ML estimates (not first-principles results):

With ML-r2SCAN, we obtain for the (113) surface of TiMn4Pd15 (P4/mmm) a surface formation energy of 1.69 J/m2.

Calculations on the (010) surface of Sr4HfSn5O16 (Cm) with ML-r2SCAN yield a surface formation energy of 1.36 J/m2.